ML-r²SCAN+rVV10 shifted to the HSE06 gap gives Cd4AlPTe4 in Cm a refractive index n in the crystallographic c direction at λ = 589 nm of 3.17.
ML-r²SCAN shifted to the HSE06 gap gives Hf3Ge7O20 in Cmmm, #65 a refractive index n in the crystallographic c direction at λ = 589 nm of 2.01.
ML-r²SCAN shifted to the HSE06 gap gives CaH5O2F3 in Pnma, #62 a refractive index n in the crystallographic c direction at λ = 589 nm of 1.42.
ML-r²SCAN+rVV10 shifted to the HSE06 gap predicts that GdI3 in Cmcm, #63 has a refractive index n in the crystallographic c direction at λ = 589 nm of 2.41.
ML-r²SCAN+rVV10 shifted to the HSE06 gap predicts that Ra5Sb2OSe in P4/mmm, #123 has a refractive index n in the crystallographic c direction at λ = 589 nm of 3.16.
ML-r²SCAN+rVV10 shifted to the HSE06 gap gives C20H20CuF6N4P in I-4, #82 a refractive index n in the crystallographic c direction at λ = 589 nm of 1.74.
ML-r²SCAN+rVV10 shifted to the HSE06 gap predicts that Ag8H2I3F3 in Pmn2_1, #31 has a refractive index n in the crystallographic c direction at λ = 589 nm of 2.44.
ML-r²SCAN shifted to the HSE06 gap predicts that K2ZnS2 in Ibam, #72 has a refractive index n in the crystallographic c direction at λ = 589 nm of 2.04.